ML-HSE06 predicts that the (010) surface of AgAl2O4 in P21/m (from the bulk band edges) has an ionization energy of 6.87 eV.